Estimates, from a fitted model

ML-estimated band gap [eV]:
TlIn₀.₉₉Ga₀.₀₁Se₂ is 1.28
Cu₀.₂Ni₀.₈O is 2.51
InS₀.₂Si₀.₈ is 0.85
K₃LaCl₆ is 6.43
Cs₃HSe is 3.05
Ba₃Nd₀.₈La₀.₂ScS₆ is 2.57
Pb₃Se₂Br₂ is 1.51
Bi₁.₉₂Sb₀.₀₈Se₃ (Pnma) is 0.80